compound; symmetry; functional; surface energy [J/m2]
(110) GeCrB surface; Fmmm, no. 69; ML-r2SCAN; 1.3